Machine-learning estimates for real and hypothetical materials (not first-principles results)

ML-r2SCAN run on intermetallic ScPdZn4 (space group P6/mmm) finished: Poisson ratio = 0.297
ML-r2SCAN+rVV10 run on Ta(CN2)N (space group P4_2/m) finished: Poisson ratio = 0.316
ML-r2SCAN+rVV10 run on Mg2MoP6Au3S3 (space group P2_1/m) finished: Poisson ratio = 0.297
ML-r2SCAN run on SrO(FeO4) (space group C2/c) finished: Poisson ratio = 0.315
ML-r2SCAN run on titanium bismuth sulfide (Ti2BiS4) (space group C2/m) finished: Poisson ratio = 0.302
ML-r2SCAN run on Mg2ZnB30C6N24 (space group P-3) finished: Poisson ratio = 0.213
ML-r2SCAN run on calcium plutonium oxide (Ca3Pu2O9) (space group R-3c) finished: Poisson ratio = 0.336
ML-r2SCAN run on SrCaPdO3 (space group C2/m) finished: Poisson ratio = 0.272